- Ag<sub>3</sub>Ni<sub>5</sub> [#55], Ag–Ni antisite pair, charge: 0: ML-r2SCAN meta-GGA antisite pair formation energy (nearby sites) -0.15 eV
- C<sub>12</sub>H<sub>7</sub>Cl<sub>4</sub>NO<sub>2</sub>S [#2]: ML-r2SCAN+rVV10 conduction-band effective mass 7.0 m0